A fitted model's guesses for materials that may not exist (not calculations).

ML-r²SCAN+rVV10 run on C7H6CuIO4 [C2] finished: effective hole mass = 5.3 m0
ML-r²SCAN+rVV10 run on Rb2KAg3As2 [R-3m] finished: effective hole mass = 0.91 m0
ML-r²SCAN+rVV10 run on Tl3Ac3NpS8 [R-3m] finished: effective hole mass = 1.08 m0
ML-r²SCAN+rVV10 run on Cs4NpICl8 [R-3m] finished: effective hole mass = 8.2 m0
ML-r²SCAN+rVV10, averaged at 300 K run on Hg4As3P3O11 [P1] finished: mean hole effective mass mh* = 1.09 m0
ML-DFT (r2SCAN) run on AgBiO2 [P6_3/mmc] finished: effective hole mass = 1.40 m0
ML-DFT (r2SCAN) run on Fr2Pu2SO7 [P6_3/mmc] finished: effective hole mass = 18.2 m0
ML-r²SCAN+rVV10 run on GeSiSe4 [C2/m] finished: effective hole mass = 0.91 m0